CaMnO2 [Pmmn], (001) surface by an ML model of the study of adsorption in HSE06 (starting from r2SCAN+rVV10's structures) => adsorption energy of CO by HSE06 -0.31 eV
hexagonal Mn5Si [P-62m], (10-10) slab by ML-RPBE => adsorption energy of N by RPBE -1.40 eV
tetragonal CuFeGe2La [I-4m2], (1 0 3) slab by ML-RPBE => adsorption energy of N by RPBE 0.18 eV
orthorhombic Fe4Ge3O16Si3 [Imma], (1 1 0) slab by an ML model of the study of adsorption in HSE06 (starting from r2SCAN's structures) => adsorption energy of H2O by HSE06 -1.08 eV
hexagonal Al2ErPt3 [P63/mmc], (0001) slab by ML-RPBE => adsorption energy of CO by RPBE -0.95 eV
rhombohedral As4GeS3Y8 [R-3m], (10-11) slab by an ML model of the study of adsorption in HSE06+D4 (starting from r2SCAN's structures) => adsorption energy of CO by HSE06+D4 -1.24 eV
Zr9Sc20N30 [C2/m], (100) surface by ML-RPBE => adsorption energy of H by RPBE -0.23 eV
Ba2TiO4 [I4/mmm], (001) surface by an ML model of the study of adsorption in HSE06+D4 (starting from r2SCAN's structures) => adsorption energy of H by HSE06+D4 0.36 eV
tetragonal CuHf3Zn12 [P4/mmm], (1 1 2) slab by ML-DFT-r2SCAN => adsorption energy of O by r2SCAN -2.08 eV
orthorhombic C7Re2W5 [Amm2], (1 0 0) slab by ML-RPBE => adsorption energy of CO by RPBE -2.01 eV
Al2Ti3B4 [P-3m1], (01-13) surface by ML-RPBE => adsorption energy of CO by RPBE -1.88 eV
HgCd3Te4 [I-42m], (102) surface by an ML model of the study of adsorption in HSE06 (starting from r2SCAN+rVV10's structures) => adsorption energy of O by HSE06 2.29 eV
monoclinic Mn2Te8TiV [P2/m], (3 0 -1) slab by an ML model of the study of adsorption in HSE06+D4 (starting from r2SCAN's structures) => adsorption energy of H by HSE06+D4 0.23 eV
triclinic C10H18O3 [P-1], (1 1 0) slab by an ML model of the study of adsorption in HSE06+D4 (starting from r2SCAN's structures) => adsorption energy of NH3 by HSE06+D4 -0.77 eV
TbZnSn [P63/mmc], (21-30) surface by an ML model of the study of adsorption in HSE06+D4 (starting from r2SCAN's structures) => adsorption energy of H by HSE06+D4 -0.88 eV
cubic B9C12Ga3Sc4 [Pm-3m], (1 1 0) slab by ML-RPBE => adsorption energy of N by RPBE -0.73 eV